# Machine-learning estimates for real and hypothetical materials

With ML-r2SCAN+rVV10 with HSE06 band edges, we obtain for Li at the Mg position in MgSnAs$_{2}$ (I$\bar{4}$2d) (under the most favorable growth conditions for the defect) (remark: further charges may be stable) a defect formation energy E^f for a mid-gap Fermi level of 0.64 eV.